BiBO$_{3}$ [C2/c, No. 15]
functional: ML-r²SCAN+rVV10
effective mass (holes): 2.00 m_e